GaZn2AgO4 (No. 121), H_i defect / ML-r2SCAN with HSE06 band edges (remark: further charges may be stable) / transition level above valence band (+1/0) 1.62 eV
BP (No. 216), Va_B defect / ML-r2SCAN with HSE06 band edges (remark: further charges may be stable) / transition level above valence band (+1/0) 0.41 eV
V2MnO5 (No. 15), Y_V defect / ML-HSE06 (remark: further charges may be stable) / transition level above valence band (+1/0) 0.46 eV
InLuO3 (No. 148), O_In defect / ML-r2SCAN with HSE06 band edges (remark: further charges may be stable) / transition level above valence band (+1/0) 1.40 eV
Ca6HfO8 (Fm-3m), F on O's site / ML-HSE06 (remark: further charges may be stable) / transition level above valence band (+1/0) 5.58 eV
SrSb2F12 (No. 2), Cr_Sb defect / ML-HSE06 (remark: further charges may be stable) / transition level above valence band (+1/0) 1.21 eV
SnMg2 (No. 225), Sb_Sn defect / ML-r2SCAN with HSE06 band edges (remark: further charges may be stable) / transition level above valence band (+1/0) 0.28 eV
CdHg3S4 (No. 121), H_i defect / ML-r2SCAN+rVV10 with HSE06 band edges (remark: further charges may be stable) / transition level above valence band (+1/0) 0.81 eV
Suzuki-type CdNa6Cl8, Se_Cl defect / ML-r2SCAN with HSE06 band edges (remark: further charges may be stable) / transition level above valence band (+1/0) 1.82 eV
Tb3CuSnS7 (P63), Zr on Tb's site / ML-r2SCAN with HSE06 band edges (remark: further charges may be stable; 4f levels left out) / transition level above valence band (+1/0) 1.94 eV
AlGaAs2 (No. 115), Al_i defect / ML-r2SCAN+rVV10 with HSE06 band edges (remark: further charges may be stable) / transition level above valence band (+1/0) 1.85 eV
GaCuO2 (No. 166), Cl_O defect / ML-HSE06 (remark: further charges may be stable) / transition level above valence band (+1/0) 2.34 eV
PdSeO3 (No. 11), vanadium replacing Pd / ML-r2SCAN+rVV10 with HSE06 band edges (remark: further charges may be stable) / transition level above valence band (+1/0) 1.37 eV
V2O5 (No. 59), Fe_V defect / ML-HSE06 (remark: further charges may be stable) / transition level above valence band (+1/0) 0.80 eV
Ca2GeO4 (No. 55), Va_O defect / ML-HSE06 (remark: further charges may be stable) / transition level above valence band (+1/0) 3.50 eV
Zn3Te2S (Cc), S on Zn's site / ML-HSE06 (remark: further charges may be stable) / transition level above valence band (+1/0) 0.28 eV